monolayer Sb2Te3 on Td-WTe2
functional: ML-r2SCAN+rVV10 with HSE06 band edges
remark: this method failed a lab check
Schottky barrier to the conduction band: 0.29 eV

monolayer α-In2Se3 (octahedral In down) on a TiS2 electrode
functional: ML-r2SCAN+rVV10 with HSE06 band edges
remark: this method failed a lab check
Schottky barrier to the conduction band: 0.47 eV

monolayer HfS2 on a ZrN(100) electrode
functional: ML-r2SCAN+rVV10 with HSE06 band edges
remark: this method failed a lab check
Schottky barrier to the conduction band: 0.22 eV

monolayer GaS on ZrSiSe
functional: ML-r2SCAN+rVV10 with HSE06 band edges
remark: this method failed a lab check
Schottky barrier to the conduction band: 1.35 eV

monolayer GeS on a Ni(100) electrode
functional: ML-r2SCAN+rVV10 with HSE06 band edges
remark: this method failed a lab check
Schottky barrier to the conduction band: 0.88 eV

monolayer GaTe on V(100)
functional: ML-r2SCAN+rVV10 with HSE06 band edges
remark: this method failed a lab check
Schottky barrier to the conduction band: 1.21 eV

monolayer α-In2Se3 (octahedral In down) on a Td-WTe2 electrode
functional: ML-r2SCAN+rVV10 with HSE06 band edges
remark: this method failed a lab check
Schottky barrier to the conduction band: -0.20 eV

monolayer phosphorene on a graphite electrode
functional: ML-r2SCAN+rVV10 with HSE06 band edges
remark: this method failed a lab check
Schottky barrier to the conduction band: 0.74 eV

monolayer GeSe on Sn(100)
functional: ML-r2SCAN+rVV10 with HSE06 band edges
remark: this method failed a lab check
Schottky barrier to the conduction band: 0.90 eV

monolayer PtTe2 on a Pt(111) electrode
functional: ML-r2SCAN+rVV10 with HSE06 band edges
remark: this method failed a lab check
Schottky barrier to the conduction band: 1.02 eV

monolayer MoS2 on a Bi(01-12) electrode
functional: ML-r2SCAN+rVV10 with HSE06 band edges
remark: this method failed a lab check
Schottky barrier to the conduction band: 0.35 eV

monolayer WSSe (Se side down) on a Zr(0001) electrode
functional: ML-r2SCAN+rVV10 with HSE06 band edges
remark: this method failed a lab check
Schottky barrier to the conduction band: 0.73 eV

monolayer WSe2 on a Rh(110) electrode
functional: ML-r2SCAN+rVV10 with HSE06 band edges
remark: this method failed a lab check
Schottky barrier to the conduction band: 0.92 eV

monolayer PtS2 on a Rh(111) electrode
functional: ML-r2SCAN+rVV10 with HSE06 band edges
remark: this method failed a lab check
Schottky barrier to the conduction band: 1.30 eV

monolayer HfS2 on Ti2CCl2
functional: ML-r2SCAN+rVV10 with HSE06 band edges
remark: this method failed a lab check
Schottky barrier to the conduction band: 0.25 eV

monolayer WSSe (Se side down) on an Ag(111) electrode
functional: ML-r2SCAN+rVV10 with HSE06 band edges
remark: this method failed a lab check
Schottky barrier to the conduction band: 0.70 eV